| Crystal | Symmetry | Functional | Result |
|---|---|---|---|
| Pd12Mg6Sn | R-3 | ML-r2SCAN meta-GGA | energy of cohesion 3.91 eV/atom |
| C<sub>16</sub>H<sub>24</sub>I<sub>2</sub>O<sub>8</sub> | #2 | ML-r2SCAN + spin-orbit coupling | conduction band spin-splitting energy 0.0 meV |